Machine-learning estimates, not calculations

Task: estimate the surrogate r2SCAN result for vacancy-assisted I on O sites (with V_O) with charge -1 in HfO2 (polar orthorhombic).
Answer: migration energy 3.44 eV

Q: What does surrogate HSE06 give for the Cl_O-Sc_Al complex in theta-Al2O3 (C2/m)?
A: The energy gain upon Cl_O(-1) + Sc_Al(0) → Cl_O–Sc_Al(-1) is 0.47 eV.